At the ML-r2SCAN+rVV10 level, a film of Ba(110) on Ta$_{2}$C(01−11) (anti-CdI2 structure) (remark: this method failed a lab check) shows a separation work of 1.68 J/m².
According to ML-vdW-DF3-opt2, LuO$_{12}$Rb$_6$Sb$_3$Y$_2$ (Cc, No. 9) has a predicted electronic band gap of 2.78 eV.
At the ML-r2SCAN level, NMgRh4Cu2 (P4/mmm) shows a Drude plasma energy ħΩ_p of 4.29 eV.
According to ML-r2SCAN, the (021) triclinic CuMg$_{2}$(PO$_{4}$)$_{2}$ surface (P-1) (from the bulk band edges) has a VBM depth below vacuum of 7.08 eV.
According to ML-r2SCAN, tetragonal Mn$_{3}$Cu$_{12}$Ge$_{3}$Te$_{4}$Se$_{12}$ (I-42m) (at 300 K) has an isotopically pure κ$_{ph}$ of 2.59 W/m·K.
According to ML-r2SCAN+rVV10 with HSE06 band edges, ML HfSe$_{2}$ in contact with Mo(110) (remark: this method failed a lab check) has a Schottky barrier to the conduction band of 0.22 eV.
At the ML-r2SCAN level, rhombohedral lithium beryllium fluoride Li$_{2}$BeF$_{4}$ (R-3) shows a formation energy from the elements of -3.35 eV per atom.
At the ML-RPBE level, the (100) cubic intermetallic ScMg$_{3}$ surface (Pm-3m) shows a C adsorption energy (RPBE) of 1.36 eV.
According to ML-DD-RSH-CAM, interstitial H in AuAsO4 (P-6m2) (remark: further charges may be stable) has a (0/-) thermodynamic transition level above the valence band edge of 4.08 eV.
At the ML-r2SCAN level, the (0001) trigonal K$_{2}$Ir$_{3}$Pt$_{3}$SeS$_{5}$ surface (P3m1) shows a r²SCAN adsorption energy of S of 0.05 eV.
At the ML-vdW-DF3-opt2 level, triclinic tin sulfide SnS$_{3}$ (P-1) shows a predicted electronic band gap of 0.28 eV.
According to ML-r2SCAN, tetragonal GaSiSbO$_{6}$ (P4$_{2}$nm) has a bulk modulus B of 248 GPa.